| formula | symmetry | case | functional | remark | result |
|---|---|---|---|---|---|
| Au | Fm-3m | dilute La solute | ML-DFT-r2SCAN | - | heat of solution from its element -2.2 eV |
| Rh(001) on top of TiSi2(010) (C49 structure) | - | - | ML-r2SCAN+rVV10 | this method failed a lab check | work of separation 5.2 J/m² |
| SiSrTiOxNy glass (Si:Sr:Ti = 64:21:15, O:N = 80:20) | - | - | ML-DFT-r2SCAN | a learned potential made the glass | formation energy -2.6 eV/atom |
| Pb(100)–1L MoSSe (S side down) interface | - | - | ML-r2SCAN+rVV10 | - | unrelaxed work of separation 0.4 J/m² |